Machine-learning estimates, not calculations

{"formula": "film of F-43m YPtSb(110) on P3121 BeF2(01-11)", "xc": "surrogate r2SCAN+rVV10", "W_sep [J/m²]": 1.05}
{"formula": "film of Fm-3m Cu(111) on Pm-3m ZrRh3(111)", "xc": "surrogate r2SCAN+rVV10", "W_sep [J/m²]": 3.76}
{"formula": "P63/mmc TaS2(0001) on Pm-3n Mo3Ga(111)", "xc": "surrogate r2SCAN+rVV10", "W_sep [J/m²]": 2.36}
{"formula": "film of Im-3m Mo(110) on Pm-3m Cu3Au(111)", "xc": "surrogate r2SCAN+rVV10", "W_sep [J/m²]": 3.79}
{"formula": "P63/mmc Ti3Al(10-10) on Pnma IrGe(011)", "xc": "surrogate r2SCAN+rVV10", "W_sep [J/m²]": 4}
{"formula": "Pt(001) on KMgF3(110) (cubic perovskite structure)", "xc": "surrogate r2SCAN+rVV10", "remark": "this method failed a lab check: a work of adhesion's change between two substrates", "W_sep [J/m²]": 0.55}
{"formula": "C49-type TiSi2(010) covered by Pt(001)", "xc": "surrogate r2SCAN+rVV10", "remark": "this method has passed no lab check, and failed one on pairs that react", "W_sep [J/m²]": 5.07}
{"formula": "PbO(001) covered by Hf(0001)", "xc": "surrogate r2SCAN+rVV10", "remark": "this method failed a lab check: a work of adhesion's change between two substrates", "W_sep [J/m²]": 0.88}